Within ML-r2SCAN, the neutral point defect V_{Se} in Bi2 Cu2 O2 S1 Se1 in P4mm, #99 (selenium chemical potential at its upper limit) is found to have a defect formation enthalpy ΔHf of 2.40 eV.
HoNiSb(110) with a Cs2HgO2(101) overlayer was studied in ML-r2SCAN+rVV10 with HSE06 band edges (remark: 4f levels left out), where its VBO (Cs2HgO2 relative to HoNiSb) equals -2.79 eV.
Within ML-HSE06 + SOC, the InAs1−xPx (x = 0.4375)/In0.75Al0.25As0.5Sb0.5 interface, coherently strained to (001)-oriented InAs (remark: this method failed a lab check) is found to have a VBO (InAs0.5625P0.4375 relative to In0.75Al0.25As0.5Sb0.5) of -0.45 eV.
Within ML-r2SCAN, Ba1 La1 Nb1 O5(100) surface in Pna21, #33 is found to have a surface energy per unit area of 0.82 J m⁻².